These calculated values have been blurred a little, so none is exact

compound; space group; system; theory; remark; result
α-quartz SiO2; -; C on Si's site next to interstitial O; approximate HSE06; -; binding energy for C_Si(0) + O_i(0) → C_Si–O_i(0) 1.3 eV
monoclinic ZrO2; -; titanium on the zirconium site next to a F_i interstitial; approximate HSE06; "Ti_Zr–F_i can rearrange into a lower defect; F_i can rearrange into a lower defect"; binding energy for Ti_Zr(0) + F_i(-1) → Ti_Zr–F_i(-1) 0.04 eV
silicon; -; nearest-neighbour configuration of As occupying one Si site and Ga on the Si sublattice; approximate HSE06; -; binding energy for all-neutral constituents 2.04 eV
wurtzite AlN; -; Ti at a site normally held by Al and Si at a site normally held by Al side by side; approximate HSE06; -; binding energy (positive if they attract) (between neutral defects) 2.03 eV
crystalline InGaZnO4, with Ga and Zn ordered in rows; -; Sn-on-Ga substitution as a nearest neighbour of a single Sn atom replacing Ga; approximate HSE06; -; stabilization energy of the pair in Sn_Ga(+1) + Sn_Ga(+1) → Sn_Ga–Sn_Ga(+2) -0.58 eV
4H-SiC; -; Ti_Si-O_i complex; approximate HSE06; -; binding energy of the neutral pair 1.07 eV
baddeleyite-type HfO2; -; nearest-neighbor pair of an extra, interstitial N atom and Ta substituting for Hf; approximate HSE06; "Ta_Hf–N_i can rearrange into a lower defect; N_i can rearrange into a lower defect"; binding energy for all-neutral constituents 2.44 eV
bulk hexagonal BN; -; C at a site normally held by B directly beside C on the N sublattice; approximate HSE06; -; binding energy for C_B(+1) + C_N(-1) → C_B–C_N(0) 2.58 eV
alpha-Al2O3; -; single Zn atom replacing Al as a nearest neighbour of substitutional Y on the Al site; approximate HSE06; -; reaction energy gain for Y_Al(0) + Zn_Al(-1) → Y_Al–Zn_Al(-1) -0.39 eV
CuAu-I ordered InGaAs2; P-4m2; beryllium in place of one gallium atom paired with a V_As vacancy, an ordered alloy; approximate HSE06; -; binding energy with the Fermi level at mid-gap 0.35 eV
β-Ga2O3; -; Al on Ga's site next to interstitial Li; approximate HSE06; -; equilibrium binding energy at mid-gap 0.25 eV
bixbyite In2O3; -; Si_In-Zn_In pair; approximate HSE06; -; complex binding energy for total charge 0 0.58 eV